Neural-network predictions for materials that may not exist.

Ga9 In4 La8 Pd3 Rh16 [P42/mmc, No. 131] was studied in ML-DFT-r2SCAN, where its absorptive part of the interband relative permittivity at 0.75 eV equals 45.1.

Within ML-r2SCAN+SOC, Ba2 Cu4 Se6 Si1 [I222, No. 23] is found to have a hole-band spin splitting of 0.02 meV.

Within ML-r2SCAN+rVV10, Pd1 S3 Si1 Sr1 Te2 [C2/m, No. 12] is found to have a hydrostatic bulk modulus of 30 GPa.

Ca5 N6 Si2 [C2/c, No. 15] was studied in ML-r2SCAN+SOC, where its coefficient α of the SOC-induced valence-band spin splitting equals 0.0000 eV Å.